Surrogate-model predictions

## AlAs (F-43m), Sn_int^0, zinc-blende
estimated HSE06 results
energy barrier for diffusion (excluding formation): 1.02 eV

## Ge (Fd-3m), Sr substituting Ge and migrating via a Ge vacancy in charge state +2, diamond-cubic
estimated r2SCAN results
migration barrier: 1.87 eV